Surrogate-model predictions

## wurtzite AlN (P63mc), Cl on N's site next to Si on N's site
surrogate HSE06 hybrid DFT results
remark: shallow levels aren't counted
transition level (+5/+4) above Ev: 0.26 eV